ML-DFT-HSE06 gives LuTaO4 in I41/amd a static k value of 13.

ML-DFT-r2SCAN predicts that ScCaSrBO5 in C2/m has a static k value of 17.

ML-r²SCAN+U and HSE06 gives MnZnBaF6 in P312 a static k value of 9.

ML-DFT-r2SCAN predicts that BaSnP2O8 in P-3 has a static k value of 9.

ML-DFT-r2SCAN predicts that Be3PdO8B2 in C2/m has a static k value of 9.

ML-HSEsol gives AlIn2Sb3 in Pmma a static k value of 14.

ML-DFT-r2SCAN predicts that Nb2BaN4 in Cc has a static k value of 14.

ML-r²SCAN and PBEsol+U gives FeY3SrBa3As4O4 in P1 a static k value of 23.

ML-r²SCAN+U and HSE06 predicts that barium yttrium oxide in Pmmn has a static k value of 17.

ML-DFT-r2SCAN gives AgAlTe2O8 in I-4 a static k value of 8.

ML-DFT-r2SCAN gives Al2YNdO6 in Pmc21 a static k value of 17.

ML-DFT-r2SCAN predicts that CsBePO3F2 in P213 has a static k value of 5.1.

ML-r²SCAN and HSE06 predicts that CoCa6N5 in Cmcm has a static k value of 15.

ML-DFT-HSE06 predicts that Na4Ta3NbO12 in R3 has a static k value of 46.

ML-DFT-HSE06 gives langbeinite (sulfate of potash magnesia) a static k value of 7.

ML-r²SCAN and HSE06 gives Sc2La4TeO12 in C2/c a static k value of 20.